ML-r2SCAN+U predicts that Mg3Mn3V4O16 [R32] has a lead of parallel spins over the best other order of -4 meV per magnetic atom.
ML-r²SCAN predicts that cubic BaCaCu$_{2}$Pd$_{2}$ [Fm-3m] has a lead of parallel spins over the best other order of 0 meV per magnetic atom.